# Machine-learning estimates for possibly hypothetical materials (not calculations)

When C$_{14}$H$_{10}$BrHf$_3$ in Cc, #9 is calculated with ML-r²SCAN+rVV10 shifted to the HSE06 gap, the refractive index at 589 nm is 2.2.
We ran ML-r²SCAN+rVV10 shifted to the HSE06 gap on Al$_{24}$Si$_3$Ag$_2$S$_2$O$_{49}$ in P2$_1$/m, #11 and found that its refractive index at 589 nm is 1.7.
We ran ML-r²SCAN+rVV10 shifted to the HSE06 gap on Au$_2$K$_3$Br$_{11}$ in P2$_1$/c, #14 and found that its refractive index at 589 nm is 2.6.
When K2Al(ClO3)5 in No. 225 is calculated with ML-r²SCAN shifted to the HSE06 gap, the refractive index at 589 nm is 1.6.
When SbSnS2Cl in No. 4 is calculated with ML-r²SCAN shifted to the HSE06 gap+SOC, the refractive index at 589 nm is 3.4.
When SnCoFe$_3$Ti$_3$Rb$_4$O$_{16}$ in P$\bar{1}$, #2 is calculated with ML-r²SCAN+U shifted to the HSE06 gap, the refractive index at 589 nm is 1.9.
When Ir8H12Br2N5SeRe in P-1, triclinic is calculated with ML-r²SCAN+rVV10 shifted to the HSE06 gap, the refractive index at 589 nm is 3.1.
We ran ML-r²SCAN+rVV10 shifted to the HSE06 gap on SnNa$_2$IBr$_3$ in I4mm, #107 and found that its refractive index at 589 nm is 2.5.
We ran ML-r²SCAN+rVV10 shifted to the HSE06 gap on Al$_{10}$H$_{14}$ in P2$_1$/c, #14 and found that its refractive index at 589 nm is 2.7.
We ran ML-r²SCAN+U shifted to the HSE06 gap on FeGaO$_3$ in P1, #1 and found that its refractive index at 589 nm is 2.2.
When Cu3Ga4PS6 in R3 is calculated with ML-r²SCAN shifted to the HSE06 gap, the refractive index at 589 nm is 2.9.
We ran ML-r²SCAN+U on FeZn$_2$B$_2$O$_6$ in Pna2$_1$, #33 and found that its refractive index at 589 nm is 1.9.
We ran ML-r²SCAN+rVV10 shifted to the HSE06 gap on NaRb$_3$GeSe$_2$S$_3$ in P$\bar{1}$, #2 and found that its refractive index at 589 nm is 2.1.
We ran ML-r²SCAN+rVV10 shifted to the HSE06 gap on CuK$_5$O$_2$Se in P4/mmm, #123 and found that its refractive index at 589 nm is 1.8.
When YNbO$_4$ (yttrium orthoniobate) in C2/c, #15 is calculated with ML-r²SCAN shifted to the HSE06 gap, the refractive index at 589 nm is 2.1.
When LiTaTlBiO6 in P1 is calculated with ML-r²SCAN+rVV10 shifted to the HSE06 gap, the refractive index at 589 nm is 2.3.